Machine-learning estimates, not calculations

Calculations on P63/mmc Os(10-11) on P63/mmc Zr2N2S(0001) with ML-predicted r²SCAN+rVV10 (remark: this method failed a lab check: work of separation) yield a work per unit area to separate the interface into two free surfaces of 2.81 J/m².

With ML-predicted r²SCAN+rVV10, we obtain for Pt₃Ge(211)/BaGeO₃(001) (remark: this method failed a lab check: work of separation) a work per unit area to separate the interface into two free surfaces of 1.05 J/m².

With ML-predicted r²SCAN+rVV10, we obtain for YB₂(11-20)/Li₃Sb(110) (remark: this method failed a lab check: work of separation) a work per unit area to separate the interface into two free surfaces of 1.38 J/m².

Calculations on GdNbO₄(010)/PbTi₃O₇(100) with ML-predicted r²SCAN+rVV10 yield a work per unit area to separate the interface into two free surfaces of 0.41 J/m².

Calculations on Pbam PbZrO3(001) on I4/m Ba2CaWO6(001) with ML-predicted r²SCAN+rVV10 yield a work per unit area to separate the interface into two free surfaces of 2.72 J/m².

Calculations on LaGa₂(0001)/Bi₂O₂S(110) with ML-predicted r²SCAN+rVV10 (remark: this method failed a lab check: work of separation) yield a work per unit area to separate the interface into two free surfaces of 2.76 J/m².

With ML-predicted r²SCAN+rVV10, we obtain for SrMg₂As₂(0001)/cubic CuI(111)B a work per unit area to separate the interface into two free surfaces of 0.8 J/m².

With ML-predicted r²SCAN+rVV10, we obtain for InOF(101)/LaYO₃(001) a work per unit area to separate the interface into two free surfaces of 2.03 J/m².

Calculations on TiSi₂(111) (C49 type) covered by Co(0001) with ML-predicted r²SCAN+rVV10 (remark: this method has passed no lab check, and failed one on pairs that react) yield a reversible work per unit area to separate the interface into two free surfaces of 3.88 J/m².

With ML-predicted r²SCAN+rVV10, we obtain for fluorite-type CaF₂(111) covered by Pb(111) (remark: this method failed a lab check: a work of adhesion's change between two substrates) a reversible work per unit area to separate the interface into two free surfaces of 0.27 J/m².

With ML-predicted r²SCAN+rVV10, we obtain for LaPb₃(100)/ZrC(100) a work per unit area to separate the interface into two free surfaces of 2.14 J/m².

With ML-predicted r²SCAN+rVV10, we obtain for HfSi₂(010)/ScS(100) a work per unit area to separate the interface into two free surfaces of 2.93 J/m².

With ML-predicted r²SCAN+rVV10, we obtain for Mo₂N(101)/Pt₂Ge(11-21) a work per unit area to separate the interface into two free surfaces of 4.57 J/m².

Calculations on β-Co(110)/MgBe₂N₂(0001) with ML-predicted r²SCAN+rVV10 (remark: this method failed a lab check: work of separation) yield a work per unit area to separate the interface into two free surfaces of 2.01 J/m².

Calculations on PrMg(110)/K₃P(0001) with ML-predicted r²SCAN+rVV10 (remark: this method failed a lab check: work of separation) yield a work per unit area to separate the interface into two free surfaces of 0.35 J/m².

Calculations on MoP(10-10)/MgF₂(110) with ML-predicted r²SCAN+rVV10 (remark: this method failed a lab check: work of separation) yield a work per unit area to separate the interface into two free surfaces of 0.45 J/m².